ML estimates for materials that may not exist (not first-principles results)

Q: What does ML-r²SCAN+rVV10 give for a (001) slab of LiAgZn2Pd(PO4)2(SO4) (C2/c)?
A: The surface energy σ is 0.75 J m⁻².

Task: estimate the ML-DFT (r2SCAN) result for Y6Os2Mn (Immm).
Answer: intraband plasma frequency 1.62 eV

Task: estimate the ML-HSE06 + SOC result for an AlAs/Al$_{0.0625}$In$_{0.9375}$P heterostructure, pseudomorphic on InP(001) (remark: this method failed a lab check).
Answer: conduction band offset ΔE$_{c}$ (positive if lower in the first layer) -0.25 eV

Q: What does ML-DFT (r2SCAN) give for Ra$_{3}$Al$_{5}$BMoAsO$_{12}$ (P1, #1) (at 300 K)?
A: The phonon thermal conductivity of the isotopically pure crystal is 2.01 W/m·K.

Q: What does ML-DFT (r2SCAN) give for La$_{5}$ZrAs$_{6}$ (C2/m, #12)?
A: The predicted bandgap is 0.00 eV.

Q: What does ML-r²SCAN+rVV10 give for amorphous Ge62Pb17La14Ti7 oxide (remark: a learned potential made the glass)?
A: The Young's modulus is 56 GPa.

Q: What does ML-DFT (r2SCAN) give for the TaGe$_{2}$/O-terminated diamond (110) interface?
A: The interfacial energy is -0.95 J m⁻².

Q: What does ML-DFT (r2SCAN) give for the La$_{5}$Si$_{3}$/6H-SiC (0001) interface?
A: The interfacial energy is 1.51 J m⁻².

Task: estimate the ML-HSE06 + SOC result for CdS0.375Se0.5625Te0.0625/In0.4375Ga0.5625As0.9375P0.0625 on ZnTe(001) (remark: this method failed a lab check).
Answer: valence band offset ΔE$_{v}$ (positive if lower in the second layer) -0.91 eV

Q: What does ML-DFT (r2SCAN) give for GdSn22SbO48 (Cm)?
A: The m$_{e}$* is 0.272 m0.

Task: estimate the ML-r²SCAN+rVV10 with HSE06 band edges result for monolayer MoSSe (Se side down) in contact with Pb (111) (remark: this method failed a lab check).
Answer: φ$_{Bn}$ 0.60 eV

Task: estimate the ML-r²SCAN+rVV10 result for Cu2Ge2Te3 (R3) (at 300 K).
Answer: phonon thermal conductivity of the isotopically pure crystal 1.60 W/m·K

Task: estimate the ML-DFT (r2SCAN) result for a (110)-oriented surface of LiSc$_{5}$Ge$_{4}$ (Pmn2$_{1}$, #31).
Answer: work function Φ 3.38 eV

Q: What does ML-r²SCAN+rVV10 give for a (001)-oriented surface of Cs$_{4}$HgCl$_{6}$ (P4/mnc, #128) (from the bulk band edges)?
A: The valence band maximum below the vacuum level is 5.61 eV.

Task: estimate the ML-r²SCAN on a learned potential's paths result for Ca vacancy hopping in CaYGaGeO$_{6}$ (P2$_{1}$, #4) (ion charge: 3, path: the easiest).
Answer: activation energy for migration 3.28 eV

Q: What does ML-DFT (r2SCAN) give for a dilute Bi solute in Ir (iridium) (Fm$\bar{3}$m, #225)?
A: The ΔH$_{sol}$ (elemental solute reference) is 2.98 eV.

Q: What does ML-r²SCAN+rVV10 give for the V$_{2}$PdSe$_{6}$ homobilayer (remark: this method failed a lab check)?
A: The work of separation is 0.378 J m⁻².

Q: What does ML-DFT (r2SCAN) give for arsenic in copper at 900 K?
A: The free energy of grain boundary segregation is -0.58 eV.

Task: estimate the ML-DD-RSH-CAM result for N on O's site in BaWTeO5F2 (P21/c) (remark: further charges may be stable).
Answer: trap level E$_{t}$ − E$_{v}$ (0/+1) 2.37 eV

Task: estimate the ML-hybrid DFT (HSE06) result for SrMgIn$_{2}$O$_{5}$ (P2$_{1}$, #4).
Answer: predicted bandgap 3.23 eV

Q: What does ML-DFT (r2SCAN) give for non-crystalline (SiO$_{2}$)$_{0.621}$(Al$_{2}$O$_{3}$)$_{0.241}$(Ta$_{2}$O$_{5}$)$_{0.138}$ (remark: a learned potential made the glass)?
A: The energy of formation is -2.97 eV/atom.

Q: What does ML-r²SCAN+rVV10 with HSE06 band edges give for a missing H atom (VH) in C$_{15}$H$_{13}$ClBr$_{2}$O$_{2}$S (P$\bar{1}$, #2) (remark: further charges may be stable)?
A: The trap level E$_{t}$ − E$_{v}$ (-1/0) is 3.05 eV.

Q: What does ML-DFT (r2SCAN) give for the (010) surface of TaVNi2B2 (Pmn21)?
A: The work function Φ is 4.89 eV.

Q: What does ML-RPBE give for a (310)-oriented surface of MgVO$_{4}$ (Cmmm, #65)?
A: The E$_{ad}$ of O using RPBE is 2.83 eV.